Rough figures, taken from calculations and perturbed at random

approximate DFT-HSE06 gives Ca on Hf's site next to interstitial F in monoclinic HfO2 [P21/c] (remark: Ca_Hf–F_i(-1) can rearrange into a lower defect; the host may rearrange around Ca_Hf–F_i(-1); Ca_Hf–F_i can rearrange into a lower defect) an E(−/3−) - E_VBM of 1.93 eV. approximate DFT-HSE06 predicts that Cl on O's site next to a vacancy of O in alpha-Al2O3 [R-3c] has an E_bind for Fermi energy at the valence band edge (positive = bound) of -0.42 eV.